Output of a DFT surrogate.

Cu3Zr3O [No. 227] was studied in ML-r2SCAN meta-GGA, where its E_ZPE equals 35.8 meV/atom.
Sn3AgPd4Sr2 [No. 115] was studied in ML-r2SCAN meta-GGA, where its dielectric loss factor ε″ at 633 nm wavelength equals 9.3.
Al2InPd7 [No. 139] was studied in ML-r2SCAN meta-GGA, where its dielectric loss factor ε″ at 633 nm wavelength equals 19.8.
Zn at the Ag position (ZnAg) in AgSrP [No. 194] (under the most favorable growth conditions for the defect) was studied in ML-r²SCAN with HSE06 band edges (remark: further charges may be stable), where its formation energy in the +1 charge state with the Fermi level at the valence band maximum equals 0.32 eV.
Cr3CuAs6Ir2O28 [No. 187] was studied in ML-r²SCAN+U, where its DOS spin polarization at EF equals 89 %.
Cs3GaCl6 [R-3c] was studied in ML-r2SCAN meta-GGA, where its summed IR intensity ΣI_IR equals 1244 km/mol.
Within ML-r²SCAN shifted to the HSE06 gap, Mo4Cs5O14F [No. 15] is found to have an absorption threshold for vertical transitions at α = 1 μm⁻¹ of 5.56 eV.
Within ML-r²SCAN+rVV10 and r²SCAN, SrInGaSe4 [I-4] is found to have a stabilisation energy of the electron polaron of 23 meV.
Ca4Rh2TiO9 [P321] was studied in ML-r²SCAN shifted to the HSE06 gap, where its absorption threshold for vertical transitions at α = 1 μm⁻¹ equals 3.63 eV.
Within ML-r2SCAN meta-GGA, InRuNiTa [No. 216] is found to have a color coordinate L* of 75.8.
Within ML-r²SCAN+U shifted to the HSE06 gap, Cr2LuO6 [No. 2] is found to have a birefringence in the long-wavelength limit of 0.34.
Ta6Sc2Sr [No. 139] was studied in ML-r2SCAN meta-GGA, where its −ε1/ε2 at 633 nm equals 0.24.